Surrogate-model predictions

3C-SiC (F-43m), Te occupying one C site immediately neighbouring the Si monovacancy by ML-estimated HSE06 -> equilibrium binding energy at mid-gap 3.99 eV